According to ML-r²SCAN, Na2UGeO6 [Cmc21] (at 300 K) has a kL (no isotope scattering) of 1.57 W/m-K.
At the ML-r²SCAN level, Ca2BiFeO6 [P21/c] (at 300 K) shows a kL (no isotope scattering) of 4.1 W/m-K.
According to ML-r2SCAN+rVV10, YGeSe [R-3m] has a mean κ_lat at 300 K with no phonon–isotope scattering (r2SCAN phonon BTE) of 9.3 W/m-K.
According to ML-r²SCAN, BiSnSbO6 [P312] has a mean κ_lat at 300 K with no phonon–isotope scattering (r2SCAN phonon BTE) of 5.7 W/m-K.
According to ML-r²SCAN, MgCr2CuSnS6 [C2] (at 300 K) has a kL (no isotope scattering) of 5.3 W/m-K.
At the ML-r²SCAN level, Ge2Si3As [R-3m] (temperature: 300) shows a mean κ_lat at 300 K with no phonon–isotope scattering (r2SCAN phonon BTE) of 41 W/m-K.
At the ML-r2SCAN+U level, LiCu3Ge2O6 [R3] (at 300 K) shows a kL (no isotope scattering) of 7.7 W/m-K.
At the ML-r²SCAN level, the barium indium cobalt selenide Ba3In4Co3Se12 [P1] (at 300 K) shows a kL (no isotope scattering) of 0.76 W/m-K.
According to ML-r²SCAN, YSmTe3 [Pnma] has a mean κ_lat at 300 K with no phonon–isotope scattering (r2SCAN phonon BTE) of 1.17 W/m-K.
According to ML-r2SCAN+rVV10, CdInCrS4 [Imma] has a mean κ_lat at 300 K with no phonon–isotope scattering (r2SCAN phonon BTE) of 6.9 W/m-K.
At the ML-r²SCAN level, CaAlInSiN4 [P1] (at 300 K) shows a kL (no isotope scattering) of 15.3 W/m-K.
At the ML-r2SCAN+rVV10 level, the holmium gallium bromide HoGaBr6 [R-3m] (at 300 K) shows a kL (no isotope scattering) of 0.64 W/m-K.
At the ML-r²SCAN level, K2Ag2HgZn3As4Se12 [C2] (temperature: 300) shows a mean κ_lat at 300 K with no phonon–isotope scattering (r2SCAN phonon BTE) of 0.317 W/m-K.
At the ML-r²SCAN level, Mn2GaPaO6 [R3] (at 300 K) shows a kL (no isotope scattering) of 4.0 W/m-K.
At the ML-r²SCAN level, the barium aluminum selenide Ba2Al2Se5 [I-42m] (at 300 K) shows a kL (no isotope scattering) of 0.98 W/m-K.
According to ML-r2SCAN+rVV10, the lanthanum yttrium gallium oxide LaYGa2O6 [C2/c] has a mean κ_lat at 300 K with no phonon–isotope scattering (r2SCAN phonon BTE) of 4.7 W/m-K.
According to ML-r²SCAN, Zn2ScSbO6 [R3] has a mean κ_lat at 300 K with no phonon–isotope scattering (r2SCAN phonon BTE) of 4.6 W/m-K.
According to ML-r²SCAN, CsAsO3 [P21/c] has a mean κ_lat at 300 K with no phonon–isotope scattering (r2SCAN phonon BTE) of 0.66 W/m-K.
At the ML-r²SCAN level, Ca3Al2N4 [Pnna] (at 300 K) shows a kL (no isotope scattering) of 4.4 W/m-K.
According to ML-r²SCAN, lanthanum tantalate (LaTaO4) [C2/c] (at 300 K) has a kL (no isotope scattering) of 3.5 W/m-K.
At the ML-r2SCAN+U level, Rb2CaEu2BeF12 [P21/m] (at 300 K) shows a kL (no isotope scattering) of 1.07 W/m-K.
According to ML-r2SCAN+rVV10, C23H45N3O3 [P1] (at 300 K) has a kL (no isotope scattering) of 1.39 W/m-K.
According to ML-r²SCAN, Si2O(AsO4)2 [C2/m] (at 300 K) has a kL (no isotope scattering) of 7.2 W/m-K.
According to ML-r²SCAN, weberite-type Nd3NbO7 [Pnma] (at 300 K) has a kL (no isotope scattering) of 2.18 W/m-K.
According to ML-r²SCAN, La5Mo2O12 [C2/m] (at 300 K) has a kL (no isotope scattering) of 6.0 W/m-K.
At the ML-r²SCAN level, the titanium technetium oxide Ti2TcO6 [P-31m] (at 300 K) shows a kL (no isotope scattering) of 11.7 W/m-K.
According to ML-r2SCAN+rVV10, the magnesium gold indium sulfide MgAuInS2 [P4mm] (temperature: 300) has a mean κ_lat at 300 K with no phonon–isotope scattering (r2SCAN phonon BTE) of 3.02 W/m-K.
At the ML-r²SCAN level, RbGdPdO3 [C2/m] (at 300 K) shows a kL (no isotope scattering) of 3.7 W/m-K.
According to ML-r²SCAN, Y2SiS5 [P21/c] (at 300 K) has a kL (no isotope scattering) of 1.51 W/m-K.
At the ML-r2SCAN+rVV10 level, the dysprosium hafnium selenide Dy2HfSe5 [C2/m] shows a mean κ_lat at 300 K with no phonon–isotope scattering (r2SCAN phonon BTE) of 2.86 W/m-K.
According to ML-r²SCAN, Cs2H3Os2C6Cl3O6 [P-1] has a mean κ_lat at 300 K with no phonon–isotope scattering (r2SCAN phonon BTE) of 0.52 W/m-K.
At the ML-r2SCAN+rVV10 level, Mg2ZnOSe2 [Cmc21] (at 300 K) shows a kL (no isotope scattering) of 8.3 W/m-K.